Task: estimate the ML-PBEsol result for orthorhombic YSe in Pmmn, no. 59.
Answer: modulus of elasticity in shear 36.6 GPa

Q: What does ML-PBEsol give for trigonal Ga4Co2CuAu in P-3m1, no. 164?
A: The predicted energy band gap is 0.00 eV.

Task: estimate the ML-r²SCAN+rVV10 result for TiNbHf4 in P2/m.
Answer: intraband plasma frequency 3.64 eV

Q: What does ML-HSE06 give for the (11-20) facet of hexagonal K6MnSe4 in P6_3mc, no. 186 (from the bulk band edges)?
A: The E_vac − E_VBM is 3.07 eV.